Properties predicted by machine learning (not calculations)

ML-DFT-r2SCAN gives Ca7Mg4GaPt10 (P-1) a B_0 of 86 GPa. ML-DFT-r2SCAN predicts that ErZnAsSe (P4/nmm) has a B_0 of 70 GPa. ML-r2SCAN+rVV10 gives NaCuTe2 (P21/c) a B_0 of 30 GPa. ML-DFT-r2SCAN gives ScTi2Al5 (I4/mmm) a B_0 of 105 GPa.